Estimates, from a fitted model

For each compound: ML-estimated refractive index; ML-estimated bulk modulus B [GPa]; ML-estimated average atomic volume [Å³]
TlICl2 [No. 166], 2.09 13.9 33.0
Sr3Al2K12O12, 1.67 47.2 18.64
Cu2BN2F, 2.28 67 11.49
Ag2SrSi0.95Ge0.05O4, 1.96 95 13.90
Sr9Al7P13, 2.78 56 24.7
Hg3Ir3SO12, 2.24 112 13.46
Zn2.73Al0.144Ga0.036N2, 2.57 150 11.72
PdO0.8S0.2, 3.63 162 13.11
Na2PtF6, 1.50 34.1 12.99
KCsMg2Si4O10F2, 1.54 69 13.79
Cs5Fe3PdF15, 1.55 26.7 18.34
EuO8S2V, 1.79 51 12.68
Cs3Ti4Al9CdO24, 1.83 102 13.33
Rb2Mn2Se3O12 [P213], 1.68 35.9 15.43
CuH4Br2O2, 1.82 19.1 13.76
CuCr0.8Mg0.2O2, 2.47 154 10.87
Cs2CuCl4(H2O)2, 1.64 16.6 19.52
Ca4Si2O7Cl2, 1.68 79 15.02
InH4NCl4, 1.67 14.5 17.11
DyInS3, 2.71 73 22.2
COSe, 1.68 5.9 23.3
TeCo3O5, 2.20 112 11.75
FeSc(BO3)2, 2.00 176 9.49
ZrCl3.1008F0.1292, 1.22 16.6 26.9